Approximate values: calculated results with some random noise added.

Our approximate r2SCAN+rVV10 with HSE06 band edges estimate of the conduction band step from ScTaO4 to CaO for a CaO (100)/ScTaO4 (11-1) heterostructure is 0.4 eV.
At the approximate r2SCAN+rVV10 with HSE06 band edges level, the conduction band step from SnO2 to PbSe for a PbSe (100)/SnO2 (100) heterostructure is about 1.1 eV.
At the approximate r2SCAN+rVV10 with HSE06 band edges level, the conduction band step from AgLaOS to AgScSe2 for an AgScSe2 (10-14)/AgLaOS (103) heterostructure is -0.31 eV.
We consider a HgI2 (001)/Ag2SeO4 (001) heterostructure, for which the approximate r2SCAN+rVV10 with HSE06 band edges conduction band step from Ag2SeO4 to HgI2 is -0.06 eV.
For Fm-3m KI(100) on Fd-3m C(100), the conduction band step from C to KI at the approximate r2SCAN+rVV10 with HSE06 band edges level of theory is about -0.7 eV.
Modelling a NaO (10-10)/RbCaF3 (110) heterostructure with approximate r2SCAN+rVV10 with HSE06 band edges, one finds that the conduction band step from RbCaF3 to NaO is -1.0 eV.
